non-crystalline Ga0.05Si0.06As0.37Te0.52 was studied in ML-r²SCAN+D3 (remark: a learned potential made the glass), where its formation energy per atom (ΔEf) equals 0.06 eV per atom. Within ML-r²SCAN, non-crystalline Si0.52La0.27Al0.21O1.76 (remark: a learned potential made the glass) is found to have a formation energy per atom (ΔEf) of -3.20 eV per atom. amorphous Y66Al17Si17 oxide was studied in ML-r²SCAN (remark: a learned potential made the glass), where its formation energy per atom (ΔEf) equals -3.47 eV per atom. Within ML-r²SCAN, amorphous Y75Si17Sc8 oxide (remark: a learned potential made the glass) is found to have a formation energy per atom (ΔEf) of -3.47 eV per atom. Within ML-r²SCAN+D3, non-crystalline Mg0.13Ge0.15As0.17Se0.55 (remark: a learned potential made the glass) is found to have a formation energy per atom (ΔEf) of -0.35 eV per atom. Within ML-r²SCAN+D3, non-crystalline Ge0.21Te0.79 (remark: a learned potential made the glass) is found to have a formation energy per atom (ΔEf) of 0.08 eV per atom. non-crystalline Ga0.44Ge0.18Te0.09Se0.29 was studied in ML-r²SCAN+D3 (remark: a learned potential made the glass), where its formation energy per atom (ΔEf) equals -0.34 eV per atom. Within ML-r²SCAN, non-crystalline Si0.75Sc0.13Mg0.12O1.815 (remark: a learned potential made the glass) is found to have a formation energy per atom (ΔEf) of -3.00 eV per atom.